Estimated by a model fitted to DFT

Compound	Symmetry	System	Theory	Remark	Result
wurtzite GaN	P63mc	Cd_Ga-C_i complex	surrogate HSE06	shallow levels aren't counted	ε(+1/0) above the valence band maximum 1.74 eV
α-Al2O3	-	Be on Al's site next to a vacancy of O	ML-estimated HSE06	shallow levels aren't counted	thermodynamic charge transition level (+1/0) from the valence band 4.38 eV